Estimates from a network trained on simulations for materials that may not exist.

[ML-r2SCAN meta-GGA] Pd₈ZnSb₂ [Immm]: formation energy = -0.41 eV per atom